Within ML-r²SCAN, VCuSi4 in P2, no. 3 is found to have a states at the Fermi level of 0.26 per eV per atom.
Ba2In5Ga3 in P-4m2 was studied in ML-r²SCAN, where its states at the Fermi level equals 0.25 per eV per atom.
Co5NiIr6 in Immm, no. 71 was studied in ML-r²SCAN, where its states at the Fermi level equals 0.9 per eV per atom.
Ca2Cu6P3 in P-62m, no. 189 was studied in ML-r²SCAN, where its states at the Fermi level equals 0.18 per eV per atom.
TiRu8Si7 in Pm-3m, no. 221 was studied in ML-r²SCAN, where its states at the Fermi level equals 0.13 per eV per atom.
Within ML-r²SCAN, LaYNiSn in Amm2, no. 38 is found to have a states at the Fermi level of 0.52 per eV per atom.
Within ML-r²SCAN+rVV10, CsCeBeSe4 in P2_1/m, no. 11 is found to have a states at the Fermi level of 0.26 per eV per atom.
Bi5AgO in C2/c was studied in ML-r²SCAN, where its states at the Fermi level equals 0.20 per eV per atom.
Y3AuGa3Ge2 in P-62m, no. 189 was studied in ML-r²SCAN, where its states at the Fermi level equals 0.45 per eV per atom.
Ta6VAl in Pm-3, no. 200 was studied in ML-r²SCAN, where its states at the Fermi level equals 0.8 per eV per atom.
Li4Mg5Ag15Ir12Au4 in I4mm, no. 107 was studied in ML-r²SCAN, where its states at the Fermi level equals 0.40 per eV per atom.
Within ML-r²SCAN, Cu4AgGa in P4/mcc, no. 124 is found to have a states at the Fermi level of 0.28 per eV per atom.
Within ML-r²SCAN, HoPdGe in Imm2, no. 44 is found to have a states at the Fermi level of 0.34 per eV per atom.
ScZr3Rh12 in P4/mmm, no. 123 was studied in ML-r²SCAN, where its states at the Fermi level equals 0.8 per eV per atom.
CaLaCo4 in R3, no. 146 was studied in ML-r²SCAN, where its states at the Fermi level equals 0.8 per eV per atom.
CaYPdZn in Amm2, no. 38 was studied in ML-r²SCAN, where its states at the Fermi level equals 0.63 per eV per atom.